ML estimates for possibly hypothetical materials.

Calculations on tetragonal dysprosium niobate with ML-GW (G0W0@r2SCAN) (remark: 4f levels left out) yield an estimated band gap of 6.09 eV.